Learned estimates of DFT results for known or invented materials (not simulated directly).

ML WSi2N4/Os(10-10) interface / ML-r2SCAN+rVV10 with HSE06 band edges (remark: this method failed a lab check) / electron barrier 1.12 eV
ML BiOI/Tl(10-10) interface / ML-r2SCAN+rVV10 with HSE06 band edges (remark: this method failed a lab check) / electron barrier -0.54 eV
ML BiOCl/NiSi2(111) interface / ML-r2SCAN+rVV10 with HSE06 band edges (remark: this method failed a lab check) / electron barrier -0.09 eV
ML h-BN/Ag(100) interface / ML-r2SCAN+rVV10 with HSE06 band edges (remark: this method failed a lab check) / electron barrier 2.47 eV
ML BiOCl/ZrTe2 interface / ML-r2SCAN+rVV10 with HSE06 band edges (remark: this method failed a lab check) / electron barrier 0.32 eV
ML WS2/NbSe2 interface / ML-r2SCAN+rVV10 with HSE06 band edges (remark: this method failed a lab check) / electron barrier 1.75 eV
ML ZrS2/Rh(111) interface / ML-r2SCAN+rVV10 with HSE06 band edges (remark: this method failed a lab check) / electron barrier 0.64 eV
ML TiS3/NiSi2(111) interface / ML-r2SCAN+rVV10 with HSE06 band edges (remark: this method failed a lab check) / electron barrier 0.21 eV
ML phosphorene/Ir(100) interface / ML-r2SCAN+rVV10 with HSE06 band edges (remark: this method failed a lab check) / electron barrier 0.28 eV
ML GeSe/Ca2N interface / ML-r2SCAN+rVV10 with HSE06 band edges (remark: this method failed a lab check) / electron barrier 0.83 eV
monolayer GeS on VSe2 / ML-r2SCAN+rVV10 with HSE06 band edges (remark: this method failed a lab check) / electron barrier 1.90 eV
monolayer BiOI on Ga(010) / ML-r2SCAN+rVV10 with HSE06 band edges (remark: this method failed a lab check) / electron barrier -0.36 eV